Surrogate-model predictions

| formula | functional | remark | work of separation [J/m²] |
|---|---|---|---|
| body-centered cubic K(100) deposited on cubic YPt3(100) | surrogate r2SCAN+rVV10 | - | 1.75 |
| pyrochlore Bi2Ru2O7(111) deposited on orthorhombic MoGe2(001) | surrogate r2SCAN+rVV10 | - | 2.97 |
| Pnma SrNbO3(010) on R-3c Zr3O(10-11) | surrogate r2SCAN+rVV10 | - | 2.45 |
| NaCl-type ThSe(100) deposited on monoclinic Nb2Se(001) | surrogate r2SCAN+rVV10 | - | 1.17 |
| Im-3m V(100) on C2/m Ni3Sn4(001) | surrogate r2SCAN+rVV10 | - | 3.17 |
| cubic LaRh2(110) deposited on cubic Laves phase ZrW2(110) | surrogate r2SCAN+rVV10 | - | 5.04 |
| cubic TaN(100) deposited on rhombohedral Y6WO12(01-12) | surrogate r2SCAN+rVV10 | this method failed a lab check: work of separation | 1.89 |
| cubic TaIr3(100) deposited on hexagonal TaS2(0001) | surrogate r2SCAN+rVV10 | - | 2.84 |
| I4/mmm ZrH2(101) on Cmcm CrB(021) | surrogate r2SCAN+rVV10 | - | 4.09 |
| Fm-3m Rb2Se(110) on Pnma YScO3(001) | surrogate r2SCAN+rVV10 | - | 0.88 |
| cubic CoSi2(110) deposited on cubic LaNi2(110) | surrogate r2SCAN+rVV10 | - | 3.71 |
| Mo-terminated SrMoO3(001)–Re(0001) interface | surrogate r2SCAN+rVV10 | this method has passed no lab check, and failed one on pairs that react | 2.83 |
| hexagonal La(0001) deposited on tetragonal MoB(001) | surrogate r2SCAN+rVV10 | - | 3.2 |
| Pbcn W2C(010) on Pnma Sn2S3(001) | surrogate r2SCAN+rVV10 | this method failed a lab check: work of separation | 2.48 |
| cubic Laves phase YRh2(110) deposited on rutile-type IrO2(110) | surrogate r2SCAN+rVV10 | - | 3.71 |
| P42/mnm TaO2(100) on Pnma Co2Si(101) | surrogate r2SCAN+rVV10 | - | 2.06 |